| compound | symmetry | theory | elastic constant C11 [GPa] |
|---|---|---|---|
| Cr2GaSi | Fdd2 | ML-r2SCAN | 237 |
| Al2Y2Si2C | No. 139 | ML-r2SCAN | 209 |
| Ca13Pt2 | P-1 | ML-r2SCAN | 38 |
| Sc2Ru3Si | R-3m | ML-r2SCAN | 273 |
| Sr2Zn6Co11Sb3Pt12 | No. 139 | ML-r2SCAN | 245 |
| MgAl2TiO6 | R-3 | ML-r2SCAN+U | 405 |
| Sc5Tl3Br | P63/mcm | ML-r2SCAN+rVV10 | 138 |
| TaGa2Mn3Dy3 | No. 189 | ML-r2SCAN | 131 |
| Ag2FeGa9Zr2Mg5 | No. 123 | ML-r2SCAN | 139 |
| Pa4Ge6Sb3S5O13 | Pm | ML-r2SCAN | 110 |
| Ga12Mn | No. 204 | ML-r2SCAN | 123 |
| SnCu4Sr2As3 | No. 115 | ML-r2SCAN | 120 |
| EuGa16Sn2Pd8Au4 | P4/mbm | ML-r2SCAN | 148 |
| Nd2GeS5 | No. 2 | ML-r2SCAN | 95 |
| La5Au4Ga | P4/mmm | ML-r2SCAN | 95 |
| SrMgSn | P4/nmm | ML-r2SCAN | 83 |
| CrFe6Ge7Ir | P63/mcm | ML-r2SCAN | 229 |
| Co2Pd | Fd-3m | ML-r2SCAN | 275 |
| ZrBa3O5 | No. 167 | ML-r2SCAN+U | 145 |
| Ga4InZn3Sr2 | No. 115 | ML-r2SCAN | 106 |
| (C6H10N2)Cl2 | P-1 | ML-r2SCAN+rVV10 | 30 |
| SnPrLi | No. 186 | ML-r2SCAN | 106 |
| Ag4Zr5Sb | No. 123 | ML-r2SCAN | 142 |
| C14H10Br2LaN4 | P21/c | ML-r2SCAN+rVV10 | 26 |